Machine-learning estimates, not calculations

α-Al2O3 in R-3c, C on the O sublattice and Be on the Al sublattice on neighbouring sites / estimated HSE06 (remark: shallow levels aren't counted) / -1/-2 level, VBM-referenced: 4.69 eV
wurtzite ZnO in P63mc, Sc on Zn's site next to interstitial H / surrogate HSE06 / equilibrium binding energy at mid-gap: -0.45 eV
hexagonal La2O3, nearest-neighbour configuration of K substituting for La and substitutional Si on the La site / surrogate HSE06 (remark: shallow levels aren't counted) / location of ε(+2/+1) above the valence band edge: 0.3 eV
2H-MoS2 in P63/mmc, Na on the Mo site paired with a Si atom occupying a Mo site / ML-predicted HSE06 (remark: shallow levels aren't counted) / E(-1/-2) − E_VBM: 0.65 eV
diamond cubic Si in Fd-3m, Na_i defect and substitutional Cl on the Si site on neighbouring sites / estimated HSE06 / Fermi-level-dependent binding energy at the valence band's top: -0.6 eV
monoclinic HfO2, Sc on Hf's site next to Si on Hf's site / surrogate HSE06 / binding energy (positive if they attract) (Fermi level at the conduction band's bottom): -0.19 eV
BeO, Pd_i with charge 0, wurtzite / estimated r2SCAN / kinetic barrier to long-range diffusion: 0.77 eV
monoclinic ZrO2 in P21/c, first-neighbour pair formed by Y on the Zr sublattice and S occupying one O site / surrogate HSE06 / complex binding energy, S_O(+2) + Y_Zr(-1) → S_O–Y_Zr(+1): 0.62 eV